Crystal & Symmetry & System & Theory & Remark & Result \\
\hline
amorphous Hf52Ca48 oxide & - & - & ML-r²SCAN+rVV10 & a learned potential made the glass & elastic modulus 103 GPa \\
amorphous SiO2/HfO2 with an oxide layer of 75% Sc and 25% Ta & - & - & ML-r²SCAN & a learned potential made the glass; this method failed a lab check; the HfO2 is largely crystalline & threshold-voltage change (ΔV$_{TH}$) -0.100 V \\
(1 1 1) orthorhombic intermetallic Th$_{5}$Cu$_{6}$ surface & Cmmm, no. 65 & - & ML-r²SCAN & - & γ$_{surf}$ 1.26 J/m² \\
BiPO4 & I41/a & (110) surface & ML-r²SCAN & - & γ$_{surf}$ 0.58 J/m² \\
triclinic Bi$_{8}$Ga$_{8}$MnCdMg$_{6}$O$_{32}$ & P1, no. 1 & - & ML-r²SCAN & - & K$_{0}$ 98 GPa \\
hexagonal GeC & P6$_{3}$mc, no. 186 & phosphorus on the carbon site & ML-r²SCAN with HSE06 band edges & further charges may be stable & (0/+1) level relative to the valence band maximum 2.61 eV \\
Li in an hcp Co matrix (T = 600 K) & - & - & ML-r²SCAN & - & grain boundary segregation free energy -0.20 eV \\
CdSi deposited on amorphous HfO$_{2}$ & - & - & ML-r²SCAN & a learned potential made the glass & unrelaxed W$_{ad}$ 1.06 J/m² \\
amorphous silicon-nitrogen-hydrogen (68 at.% Si, 14 at.% N and 18 at.% H, 2.053 g/cm3) & - & - & ML-r²SCAN+rVV10 & a learned potential made the glass & ΔE$_{form}$ -0.04 eV atom⁻¹ \\
alpha-Cr & - & isolated Ta solute atom & ML-r²SCAN & - & enthalpy of dissolution of the solute from its elemental form 0.64 eV \\
cubic thallium niobium selenide (Tl$_{3}$NbSe$_{4}$) & I$\bar{4}$3m, no. 217 & - & ML-r²SCAN & - & hole effective mass 0.94 m0 \\
1L-SnS$_{2}$ supported on Pb(100) & - & - & ML-r²SCAN+rVV10 with HSE06 band edges & this method failed a lab check & Φ$_{Bn}$ 0.18 eV \\
monoclinic Bi$_{2}$In$_{3}$CrLu$_{6}$O$_{18}$ & Cm, no. 8 & - & ML-r²SCAN & - & static dielectric constant 19.4 \\
β-Ga$_{2}$O$_{3}$(001) with a NbB overlayer & - & - & ML-r²SCAN & - & interfacial energy 1.31 J/m² \\
InAsP (31.25% P)/GaAsSb (56.25% Sb) heterojunction, strained to GaSb (001) & - & - & ML-HSE06 with spin–orbit coupling & this method failed a lab check & conduction band offset E$_{c}$(GaAs$_{0.4375}$Sb$_{0.5625}$) − E$_{c}$(InAs$_{0.6875}$P$_{0.3125}$) 0.32 eV \\
In(101) coating on rock salt-structured KBr(110) & - & - & ML-r²SCAN+rVV10 & this method failed a lab check & interfacial cleavage energy 0.29 J/m² \\
RhTe(10$\bar{1}$0) [P6$_{3}$/mmc] grown on AgGaTe$_{2}$(101) [I$\bar{4}$2d], fit 2 & - & - & ML-r²SCAN+rVV10 & this method failed a lab check & work of separation (WoS) 0.55 J/m² \\
triclinic tin titanium oxide (Sn$_{3}$TiO$_{8}$) & P$\bar{1}$, no. 2 & nitrogen on the oxygen site & an ML model of the study of a defect (r²SCAN, against HSE06's band edges) & further charges may be stable & defect formation energy E$_{f}$ (E$_{F}$ at midgap, most favorable chemical potentials) 2.86 eV \\
(0 1 0) orthorhombic AlLiK$_{2}$Te$_{3}$As$_{3}$ surface & Cmc2$_{1}$, no. 36 & - & ML-r²SCAN & - & γ$_{surf}$ 0.17 J/m² \\
CaCoNiGe2 & I-4m2 & - & ML-r²SCAN & - & shear modulus 57 GPa \\
MnGe(CuO3)2 & R-3 & at 300 K & ML-r²SCAN+U & - & isotopically pure lattice thermal conductivity 13.6 W/m·K \\
(0 0 1) tetragonal Fe$_{3}$VMn$_{8}$Dy$_{2}$Si$_{12}$ surface & I4/mmm, no. 139 & - & an ML model of the study of adsorption in HSE06+D4 (starting from r²SCAN's structures) & - & energy of adsorption of nitrogen from D4-corrected HSE06 -1.26 eV \\
Sc2Pt3Ga2 & C2/m & - & ML-r²SCAN & - & formation energy -1.06 eV atom⁻¹ \\
I-doped Ag at 700 K & - & - & ML-r²SCAN & - & grain boundary segregation free energy -0.61 eV \\